Machine-learning estimates, not calculations

Crystal & Space group & Case & Functional & Remark & Result \\
\hline
monoclinic ZrO2 & - & extra, interstitial Ni atom beside an extra, interstitial Li atom & estimated HSE06 & - & energy released by the reaction Li_i(+1) + Ni_i(0) → Li_i–Ni_i(+1) 0.23 eV \\
wurtzite GaN & - & Nb_Ga-S_N pair & ML-estimated HSE06 & shallow levels aren't counted & energy of the +2/+1 transition above the valence band top 1.89 eV \\
3C-SiC & F-43m & Cl_C substitutional defect adjacent to Ag occupying one C site & ML-HSE06 & shallow levels aren't counted & thermodynamic charge transition level (0/-1) from the valence band 2.2 eV \\
Ru & - & O_Ru with a neighbouring V_Ru, hcp & ML-estimated r2SCAN & - & migration barrier 1.38 eV \\
baddeleyite-type HfO2 & - & complex of N substituting for O and a single Na atom replacing Hf at nearest-neighbour separation & ML-estimated HSE06 & shallow levels aren't counted & +3/+2 level relative to the VBM 1.1 eV \\
HfZrO4 & Pc & Al_Hf-Na_Zr complex, an ordered alloy & estimated HSE06 & - & energy gain upon Al_Hf(0) + Na_Zr(0) → Al_Hf–Na_Zr(0) 1.4 eV \\
diamond-cubic Ge & - & complex of one Bi atom in place of a host Ge atom and an extra Cu atom between lattice sites at nearest-neighbour separation & ML-HSE06 & - & binding energy of the pair in charge state +2 -0.32 eV \\
InGaZnO4 & P2/m & first-neighbour pair formed by Mg occupying one In site and Sn on the Zn sublattice, an ordered alloy & ML-estimated HSE06 & - & binding energy (positive if they attract) (between neutral defects) 3.17 eV \\
α-Al2O3 & R-3c & nearest-neighbor pair of a Na interstitial and a Ti atom occupying an Al site & surrogate HSE06 & shallow levels aren't counted & +1/0 thermodynamic level (from VBM) 5.46 eV \\
B4 ZnO & - & Cu on Zn's site next to La on Zn's site & estimated HSE06 & - & binding energy, neutral complex from neutral partners 0.46 eV \\
TiO2 & I41/amd & cobalt migration by the interstitial mechanism, anatase, charge +2 & estimated r2SCAN & - & migration energy 0.79 eV \\
diamond cubic Si & Fd-3m & Cd atom occupying a Si site paired with Zn replacing a Si atom & ML-HSE06 & - & binding energy associated with Cd_Si(+1) + Zn_Si(0) → Cd_Si–Zn_Si(+1) 1.67 eV \\
β-Ga2O3 & - & nearest-neighbour pair of an interstitial Be atom and substitutional F on the O site & estimated HSE06 & shallow levels aren't counted & thermodynamic +3/+1 level above the valence band 3.56 eV \\
diamond & - & Si on C's site next to Zn on C's site & ML-predicted HSE06 & shallow levels aren't counted & location of ε(0/-1) above the valence band edge 3.78 eV \\
cubic CdTe & - & missing tellurium atom next to a Li_i interstitial & surrogate HSE06 & - & binding energy (positive if they attract) (v_Te(0) + Li_i(+1) → v_Te–Li_i(+1)) 0.34 eV \\